Mg$_5$Sr (0 0 1) [Cmcm] by ML-r2SCAN meta-GGA => E$_{vac}$ − E$_F$ 3.38 eV